Zr2Si on ZnSe(001) was studied in ML-r²SCAN, where its specific interface energy γ_i equals -0.01 J/m².